# Surrogate-model predictions for real and hypothetical materials

Within ML-r2SCAN meta-GGA, Ta14Nb7Cu3C24 (space group #111) is found to have a width of the photon-energy range with hyperbolic dispersion of 0.00 eV.

δ-Ni2Si(001)/rhombohedral RbNdO2(10-14) was studied in ML-r2SCAN+rVV10, where its smallest cross-interface atomic separation equals 1.7 Å.

Within ML-r2SCAN + spin-orbit coupling, Y2Mo2IBrO8 (space group P21) is found to have a k-linear spin-splitting coefficient of the valence band of 0.112 eV Å.

Within ML-r2SCAN meta-GGA, Sb6AuW5 (space group #71) is found to have an estimated SOC-corrected band gap of 0.0 eV.

Mg2TiAg5 (space group #139) was studied in ML-r2SCAN meta-GGA, where its product of resistivity and electron mean free path along the most favourable axis equals 16 ×10⁻¹⁶ Ω m².

Ba2Li3NbH7C9N7 (space group P21) was studied in ML-r2SCAN meta-GGA, where its phonon contribution to the Helmholtz free energy (T = 200 K) equals 133 meV/atom.

Cs6PtGa4S10 (space group F-43m) (at 300 K) was studied in ML-r2SCAN meta-GGA, where its median lifetime of heat-carrying phonons equals 5 ps.

Within ML-r2SCAN+rVV10 and r2SCAN, Sr2CaSn6Te8Se2 (space group #6) is found to have a highest figure of merit for piezoelectric energy harvesting of 1.2 GPa.